Estimates for ideal, clean interfaces

Pm-3m Ni3Ge(111) on P-3m1 Tm2O2S(0001) | surrogate r²SCAN+rVV10 (remark: this method failed a lab check: work of separation) | work of separation: 1.31 J/m^2